Crystal & Method & Remark & Work of separation W_sep [J/m2] \\
\hline
two-layer TaCoTe4 & ML-r2SCAN+rVV10 & this method failed a lab check & 0.36 \\
two-layer LiOH & ML-r2SCAN+rVV10 & this method failed a lab check & 0.31 \\
bilayer TiCl2 & ML-r2SCAN+rVV10 & this method failed a lab check & 0.20 \\
two-layer Pd2SbTe2 & ML-r2SCAN+rVV10 & this method failed a lab check & 0.59 \\
two-layer AlS & ML-r2SCAN+rVV10 & this method failed a lab check & 0.23 \\
two-layer Ta3IrS8 & ML-r2SCAN+rVV10 & this method failed a lab check & 0.34 \\
two-layer Nb3SnO6 & ML-r2SCAN+rVV10 & this method failed a lab check & 0.39 \\
two-layer GePS & ML-r2SCAN+rVV10 & this method failed a lab check & 0.25 \\
two-layer MnPS3 & ML-r2SCAN+rVV10 & this method failed a lab check & 0.25 \\
bilayer NiBr2 (space group 164) & ML-r2SCAN+rVV10 & this method failed a lab check & 0.22 \\
bilayer VAgP2S6 & ML-r2SCAN+rVV10 & this method failed a lab check & 0.25 \\
two-layer CrHCl & ML-r2SCAN+rVV10 & this method failed a lab check & 0.25 \\
two-layer NbCaS4 & ML-r2SCAN+rVV10 & this method failed a lab check & 0.33 \\
bilayer TaFe2I3 & ML-r2SCAN+rVV10 & this method failed a lab check & 0.28 \\
two-layer BiSe2 & ML-r2SCAN+rVV10 & this method failed a lab check & 0.34 \\
two-layer TaS2Cl2 & ML-r2SCAN+rVV10 & this method failed a lab check & 0.23 \\
two-layer InSeI & ML-r2SCAN+rVV10 & this method failed a lab check & 0.20 \\
two-layer PdAsSe & ML-r2SCAN+rVV10 & this method failed a lab check & 0.46 \\
two-layer ZrISe & ML-r2SCAN+rVV10 & this method failed a lab check & 0.27 \\
bilayer HfTeS & ML-r2SCAN+rVV10 & this method failed a lab check & 0.28 \\
two-layer ZrTiTe4 & ML-r2SCAN+rVV10 & this method failed a lab check & 0.34 \\
two-layer SrSnF4 & ML-r2SCAN+rVV10 & this method failed a lab check & 0.33 \\
two-layer TaTe3 & ML-r2SCAN+rVV10 & this method failed a lab check & 0.40 \\
bilayer TaSe2 (space group 160) & ML-r2SCAN+rVV10 & this method failed a lab check & 0.36 \\
two-layer TaTcTe4 & ML-r2SCAN+rVV10 & this method failed a lab check & 0.35 \\
two-layer Cu2As4S3Cl2 & ML-r2SCAN+rVV10 & this method failed a lab check & 0.35 \\
two-layer In2Si4O11 & ML-r2SCAN+rVV10 & this method failed a lab check & 0.31 \\
two-layer Nb2SiTe4 & ML-r2SCAN+rVV10 & this method failed a lab check & 0.33 \\
two-layer SbPO3 & ML-r2SCAN+rVV10 & this method failed a lab check & 0.32 \\
two-layer MoO2F2 & ML-r2SCAN+rVV10 & this method failed a lab check & 0.30 \\
bilayer Na2Pb(OH)6 & ML-r2SCAN+rVV10 & this method failed a lab check & 0.47 \\
two-layer VBr2 & ML-r2SCAN+rVV10 & this method failed a lab check & 0.21 \\